Estimates, from a fitted model

# ML-estimated lattice constant a [Å]; ML-estimated melting point [kelvin]; ML-estimated average atomic volume [Å³]; ML-estimated Debye temperature [kelvins]; ML-estimated CTE [ppm/°C]
rhombohedral CaTe2S2(OF)6 (#148), 7.95, 610, 15.68, 230, 21.8
BiF2 (Fm-3m), 5.909, 898, 16.03, 220, 22.0
cubic Mn4N0.85C0.15 (#221), 3.947, 1431, 11.49, 480, 14.8
hexagonal GdAgSn (#189), 5.862, 1580, 23.8, 250, 14.9
trigonal Tm2S0.4Se0.6O2 (#164), 4.083, 2282, 16.27, 350, 10.6
cubic CuTe4Rh2 (#227), 10.75, 1185, 22.9, 180, 10.9
rhombohedral CsPrTe2 (#166), 4.650, 1538, 41.2, 160, 18.2
tetragonal GdBaFeNiO5 (#99), 3.849, 1837, 12.92, 380, 12.3